| Compound | Functional | Remark | Estimated Tauc gap [eV] |
|---|---|---|---|
| GeAsSe glass (atomic ratio Ge:As:Se = 36:26:38) | ML-r²SCAN with HSE06's shift | a learned potential made the glass; this method failed a lab check | 0.91 |